Estimates for ideal, clean interfaces

ML-r2SCAN+rVV10 gives Ag(001) on top of ReB2(11−20) (rhenium diboride structure) (remark: this method has passed no lab check, and failed one on pairs that react) an interfacial cleavage energy of 2.76 J m-2.